Estimated by a model fitted to DFT

[ML-HSE06] c-silicon, indium–potassium complex (In_Si–K_i): complex binding energy (energy released on pairing) for neutral pair from neutral constituents = 1.61 eV
[ML-estimated HSE06] wurtzite gallium(III) nitride (space group P63mc, no. 186), boron–hafnium complex (B_Ga–Hf_Ga): complex binding energy (energy released on pairing) for B_Ga^{0} + Hf_Ga^{+1} → (B_Ga-Hf_Ga)^{+1} = 0.16 eV
[surrogate HSE06] monoclinic HfO2 (space group P21/c), Y on Hf's site next to interstitial Hf: complex binding energy (energy released on pairing) for Y_Hf^{-1} + Hf_i^{-1} → (Y_Hf-Hf_i)^{-2} = 0.12 eV
[surrogate HSE06] molybdenite (molybdenum disulphide) (space group P63/mmc, no. 194), rhenium–potassium complex (Re_Mo–K_i): complex binding energy (energy released on pairing) for Re_Mo^{0} + K_i^{+1} + e⁻ → (Re_Mo-K_i)^{0} = -0.04 eV
[ML-estimated HSE06] θ-aluminum oxide (space group C2/m, no. 12), calcium–hafnium complex (Ca_Al–Hf_Al): complex binding energy (energy released on pairing) for neutral pair from neutral constituents = 5.43 eV
[ML-HSE06] quartz (silicon dioxide) (space group P3221, no. 154), carbon–lutetium complex (C_Si–Lu_Si): complex binding energy (energy released on pairing) for C_Si^{0} + Lu_Si^{0} → (C_Si-Lu_Si)^{0} = 1.45 eV
[estimated HSE06] bixbyite indium(III) oxide (space group Ia-3, no. 206), barium–calcium complex (Ba_In–Ca_In): complex binding energy (energy released on pairing) for E_F at midgap = -0.16 eV
[surrogate HSE06] monoclinic ZrO2 (space group P21/c), Cl on O's site next to In on Zr's site: complex binding energy (energy released on pairing) for E_F at the CBM = 0.9 eV